ML-r2SCAN predicts that Ta4Ni2Rh3Ir7 (P-4m2) has a predicted band gap with SOC of 0.00 eV.
ML-HSEsol predicts that triclinic CaGdCuTeSeS (P-1) has a predicted band gap with SOC of 1.40 eV.
ML-HSE06 gives cubic BeSe (F-43m) a predicted band gap with SOC of 3.44 eV.
ML-r2SCAN gives monoclinic BaP₃NO₁₁ (P2₁/c) a predicted band gap with SOC of 3.31 eV.
ML-r2SCAN+U predicts that triclinic Cr₉(PO₄)₈ (P-1) has a predicted band gap with SOC of 0.67 eV.
ML-r2SCAN predicts that hexagonal ordered Hf₀.₅Zr₀.₅Rh₃ (P6₃/mmc) has a predicted band gap with SOC of 0.00 eV.
ML-HSE06 gives cubic Ca₃BeS₄ (Pm-3m) a predicted band gap with SOC of 2.50 eV.
ML-r2SCAN gives rhombohedral ClMgF₆ (R-3) a predicted band gap with SOC of 1.27 eV.